ML estimates for real and hypothetical materials (not calculations):

- TiMo2PbS2O13 [Cmm2, No. 35]: ML-r2SCAN + SOC valence spin splitting 0.21 meV
- BaMg3O4 [P4/nmm]: ML-PBEsol+U refractive index 1.91
- La2Co2Zn3 intermetallic [C2/m, No. 12]: ML-r²SCAN Poisson ratio 0.317
- SrMgSb2TeAsCl2 [P1, No. 1]: ML-r2SCAN+rVV10 electron density of states mass 0.80 m_e
- Sc2Au4Ga3Ta intermetallic [P-4m2, No. 115]: ML-r²SCAN mean interband ε2 from 800 to 2500 nm 33.7
- Gd2Ni17 [R-3m]: ML-r²SCAN plasmonic quality −ε1/ε2 at 633 nm 0.28
- HfIrPd2 intermetallic [P4/mmm, No. 123]: ML-r²SCAN interband ε2 (1.5 eV) 17.0
- Cu5Ni2RhAu2 [F-43m]: ML-r²SCAN states at Fermi level 0.588 per eV per atom